Estimated by a model fitted to DFT

compound, functional, remark, result
cubic SrTl(100) on top of cubic HfC(100), surrogate r²SCAN+rVV10, -, work of interfacial separation 1.34 J/m²
rhombohedral LiPb(11-20) on top of monoclinic As2Se3(010), surrogate r²SCAN+rVV10, this method failed a lab check: work of separation, work of interfacial separation 0.54 J/m²
Mo-terminated CuAl2-type Mo2B(001) covered by La(111), surrogate r²SCAN+rVV10, "this method has passed no lab check, and failed one on pairs that react", work of separation (WoS) 3.07 J/m²
D03 LaMg3(110) on top of perovskite NdRhO3(100), surrogate r²SCAN+rVV10, this method failed a lab check: work of separation, work of interfacial separation 3.84 J/m²
C-terminated ζ-Fe2N-type W2C(110) covered by Ag(001), surrogate r²SCAN+rVV10, "this method has passed no lab check, and failed one on pairs that react", work of separation (WoS) 2.17 J/m²
α2-Ti3Al(10-10) on top of monoclinic Ag2ZnSiO4(010), surrogate r²SCAN+rVV10, this method failed a lab check: work of separation, work of interfacial separation 3.26 J/m²
cubic NbO(110) on top of tetragonal BaTiO3(100), surrogate r²SCAN+rVV10, this method failed a lab check: work of separation, work of interfacial separation 1.81 J/m²
cubic ZrMo2(110) on top of cubic NaCl(110), surrogate r²SCAN+rVV10, this method failed a lab check: work of separation, work of interfacial separation 0.89 J/m²
P63/mmc Sr(10-10) on I4/mcm Fe2B(101), surrogate r²SCAN+rVV10, -, work of interfacial separation 2.05 J/m²
rhombohedral RbLaS2(10-11) on top of trigonal SnS2(0001), surrogate r²SCAN+rVV10, -, work of interfacial separation 0.24 J/m²
orthorhombic Cr3C2(100) on top of cubic KMgF3(100), surrogate r²SCAN+rVV10, this method failed a lab check: work of separation, work of interfacial separation 0.98 J/m²
bcc Nb(111) on top of orthorhombic Nb2B3(010), surrogate r²SCAN+rVV10, -, work of interfacial separation 4.26 J/m²
I-4 Ni3P(100) on Cmcm ZrSi(010), surrogate r²SCAN+rVV10, -, work of interfacial separation 3.27 J/m²
rhombohedral Ti8C5(01-15) on top of tetragonal FePd(001), surrogate r²SCAN+rVV10, -, work of interfacial separation 4.53 J/m²
hexagonal CaIn2P2(0001) on top of pyrite-type PtAs2(110), surrogate r²SCAN+rVV10, -, work of interfacial separation 1.71 J/m²
orthorhombic ScGe(010) on top of orthorhombic Bi2TeO5(100), surrogate r²SCAN+rVV10, this method failed a lab check: work of separation, work of interfacial separation 1.37 J/m²
A15 Nb3Au(110) on top of CsCl-type YbIn(110), surrogate r²SCAN+rVV10, -, work of interfacial separation 3.04 J/m²
L12 Ni3Si(100) on top of C15 NdMg2(110), surrogate r²SCAN+rVV10, -, work of interfacial separation 3.36 J/m²
cubic HfRu(111) on top of orthorhombic FeSe2(001), surrogate r²SCAN+rVV10, this method failed a lab check: work of separation, work of interfacial separation 3.01 J/m²
bcc Na(100) on top of tetragonal MgSiAs2(110), surrogate r²SCAN+rVV10, this method failed a lab check: work of separation, work of interfacial separation 1.03 J/m²
bcc Nb(110) on top of hcp Tl(10-11), surrogate r²SCAN+rVV10, -, work of interfacial separation 2.04 J/m²
P4/mmm MnAl(201) on P42/mnm SnO2(110), surrogate r²SCAN+rVV10, this method failed a lab check: work of separation, work of interfacial separation 2.22 J/m²
orthorhombic FeAl3Si2(001) on top of h-YInO3(10-10), surrogate r²SCAN+rVV10, this method failed a lab check: work of separation, work of interfacial separation 3 J/m²
cubic Nb3Pt(110) on top of orthorhombic La3TaO7(100), surrogate r²SCAN+rVV10, this method failed a lab check: work of separation, work of interfacial separation 2.5 J/m²
CsCl-type ThTe(110) on top of trigonal SrMg2As2(0001), surrogate r²SCAN+rVV10, this method failed a lab check: work of separation, work of interfacial separation 1.08 J/m²
hexagonal HfB2(10-11) on top of rhombohedral Bi(01-12), surrogate r²SCAN+rVV10, -, work of interfacial separation 1.76 J/m²
HfO2(−111) (baddeleyite type) covered by NiAl(110), surrogate r²SCAN+rVV10, this method failed a lab check: a work of adhesion's change between two substrates, work of separation (WoS) 1.03 J/m²
rock-salt InTe(110) on top of orthorhombic Ba3P4(100), surrogate r²SCAN+rVV10, this method failed a lab check: work of separation, work of interfacial separation 0.95 J/m²
monoclinic BiVO4(11-1) on top of CaFe2O4-type SrIn2O4(001), surrogate r²SCAN+rVV10, -, work of interfacial separation 0.95 J/m²
trigonal Ag2F(10-10) on top of cubic LaSb(100), surrogate r²SCAN+rVV10, -, work of interfacial separation 1.61 J/m²
cubic LaPt2(100) on top of orthorhombic Ru2Si(010), surrogate r²SCAN+rVV10, -, work of interfacial separation 3.13 J/m²
cubic YbHg(110) on top of orthorhombic CaCl2(110), surrogate r²SCAN+rVV10, this method failed a lab check: work of separation, work of interfacial separation 0.56 J/m²